ScTi2O4 [Cmmm, orthorhombic] by ML-DFT (r2SCAN) -> bulk modulus B0 170 GPa
Y2Pd3Al9 [C2/c, monoclinic] by ML-DFT (r2SCAN) -> bulk modulus B0 116 GPa
LaHo2Fe3Ge3C [C2/m, monoclinic] by ML-DFT (PBEsol) -> bulk modulus B0 119 GPa
Ba2Cu2AgOs3 [P4/nmm, tetragonal] by ML-DFT (PBEsol) -> bulk modulus B0 61 GPa